Machine-learning estimates (not first-principles results).

We ran ML-r2SCAN+rVV10 on amorphous Al19.4Nb11.8Hf3.5O65.4 (remark: a learned potential made the glass) and found that its energy of formation ΔEf is -3.12 eV/atom.